Machine-learning estimates, not calculations

The (Si_Sn + K_i) complex in rutile tin dioxide (P42/mnm) was studied in estimated DFT-HSE06, where its binding energy (positive if they attract) (Si_Sn(0) + K_i(+1) → Si_Sn–K_i(+1)) equals 0.38 eV.